Machine-learning estimates for known or invented materials:

[ML-r2SCAN meta-GGA] RaNb2O6 in Pbam: specific heat capacity at constant volume cV (T = 298 K) = 0.347 J g⁻¹ K⁻¹
[ML-r2SCAN+rVV10 shifted to the HSE06 gap] YSeF in P6_3/mmc: optical birefringence (λ → ∞) = 0.107
[ML-HSE06 hybrid DFT] MgFe2F12 in P-1: optical refractive index = 1.630
[ML-r2SCAN+rVV10] Cu3LaU2Se6 in C2/m: E(next same-spin CB) − E(lowest CB) = 0.10 eV
[ML-r2SCAN+rVV10 with HSE06 band edges] rhombohedral CaMgC2O6(10-14) on orthorhombic Si2CN4(100): conduction-band offset (CaMgC2O6 minus Si2CN4) = -0.07 eV
[ML-r2SCAN+U] Si3AlO7 in Ama2: highest infrared-active longitudinal optical mode frequency = 1264 cm-1
[ML-r2SCAN+rVV10 and r2SCAN] TiGeSe4 in Cmc21: magnitude of the hydrostatic piezoelectric coefficient dh = 4.39 pC/N
[ML-r2SCAN meta-GGA] Zr2Ta3Si in P6_3/mmc: real part of the dielectric constant at a wavelength of 633 nm = -2.6
[ML-r2SCAN meta-GGA] Nb2(MnSe4)3 in C2/c: real part of the dielectric constant at a wavelength of 633 nm = 7.3
[ML-r2SCAN+rVV10] KGe3Bi3 in Pmc2_1: me*[001] = 0.31 m₀
[ML-r2SCAN meta-GGA] La2Mg4NiPd in Amm2: 13 component of the elastic stiffness tensor in Voigt notation = 34 GPa
[ML-r2SCAN meta-GGA] SrCu2Zn in R-3m: density of states at the Fermi level = 0.444 per eV per atom